Estimated by a model fitted to DFT

ML-predicted HSE06 predicts that F at an interstitial site with B occupying one C site as its nearest neighbour in 4H-SiC (remark: shallow levels aren't counted) has an energy of the +2/+1 transition above the valence band top of 0.33 eV.
ML-predicted HSE06 predicts that Mg on Hf's site next to P on Hf's site in monoclinic HfO2 (P21/c) (remark: shallow levels aren't counted) has a transition level above valence band (-1/-3) of 4.46 eV.